the GeV3(100) surface [Pm-3n, No. 223] was studied in ML-r²SCAN, where its work function Φ equals 3.95 eV. The (10-2) surface of Fe2Al9 [P21/c] was studied in ML-r²SCAN, where its work function Φ equals 4.17 eV. Within ML-r²SCAN, the BaIn2Si2(001) surface [I4/mmm, No. 139] is found to have a work function Φ of 2.28 eV. Within ML-r²SCAN, the (100) surface of Ba7V3Zn14Ga7P9 [I-4c2] is found to have a work function Φ of 3.38 eV.